Calculated results with some random noise added

Within approximate HSE06, a pair made of substitutional lithium on the gallium site and substitutional silicon on the gallium site (LiGa–SiGa) in beta-gallium(III) oxide is found to have an association energy for Li_Ga× + Si_Ga• → (Li_Ga–Si_Ga)• (positive if bound) of 0.29 eV.
Within approximate HSE06, a pair made of substitutional lanthanum on the hafnium site and substitutional tin on the hafnium site (LaHf–SnHf) in monoclinic hafnia (remark: the host may rearrange around La_Hf(+2)) is found to have an association energy for La_Hf•• + Sn_Hf× → (La_Hf–Sn_Hf)•• (positive if bound) of 0.04 eV.
A pair made of a substitutional gallium atom and interstitial iron (Ga_Si–Feᵢ) in silicon-I was studied in approximate HSE06, where its association energy for Ga_Si′ + Feᵢ• + h⁺ → (Ga_Si–Feᵢ)• (positive if bound) equals 0.54 eV.
A pair made of substitutional lithium on the zinc site and substitutional tin on the zinc site (LiZn–SnZn) in B4 zinc oxide was studied in approximate HSE06 (remark: a level of Li_Zn(0) may be missing; Li_Zn probably holds its hole too weakly here), where its association energy for neutral pair from neutral constituents (positive if bound) equals 3.24 eV.